Learned estimates of DFT results for known or invented materials

We ran ML-r2SCAN on Y2Ta4Al3C3 (space group C2/c) and found that its estimated energy band gap is 0.00 eV. We ran ML-r2SCAN+rVV10 on monolayer MoS2 on Ti(0001) and found that its work of adhesion W_adh for rigid separation is 2.98 J m-2. We ran ML-r2SCAN on the (0001) surface of Hf3O (space group P312) and found that its γ_surf is 1.89 J m-2. When monolayer arsenene on Ag(111) is calculated with ML-r2SCAN+rVV10 with HSE06 band edges (remark: this method failed a lab check), the n-type Schottky barrier height is 0.52 eV. We ran ML-r2SCAN on amorphous Mg45Al22S19La14 oxide (remark: a learned potential made the glass) and found that its estimated band gap including tail states is 4.13 eV. We ran ML-r2SCAN on Fe3Pd/amorphous SiO2 (remark: a learned potential made the glass) and found that its work of adhesion W_ad for rigid separation is 0.79 J m-2. When a film of CuAl(11-2) on AgCl(110) is calculated with ML-r2SCAN+rVV10 with HSE06 band edges (remark: this method failed a lab check), the n-type Schottky barrier height is 0.61 eV. When SiO2(001) [P41212]/SmSI(0001) is calculated with ML-r2SCAN+rVV10 with HSE06 band edges (remark: 4f levels left out), the valence band step from the substrate to the film is -2.79 eV. We ran ML-r2SCAN+rVV10 on Cu(100) covered by Sb(0001), coincidence cell 3 (remark: this method failed a lab check) and found that its ideal work of separation (W_sep) is 1.43 J m-2. When Ba3Mg15As8P4 (space group P-3m1) (300 K) is calculated with ML-r2SCAN, the isotopically pure κ_ph is 1.72 W/(m K). When Os on 6H-SiC(000-1) is calculated with ML-r2SCAN with HSE06 band edges (remark: this method failed a lab check), the n-type Schottky barrier height is 0.93 eV. We ran ML-r2SCAN with HSE06's shift on a-As36Ge4Te60 (remark: a learned potential made the glass; this method failed a lab check) and found that its estimated Tauc gap energy E_T is 0.66 eV.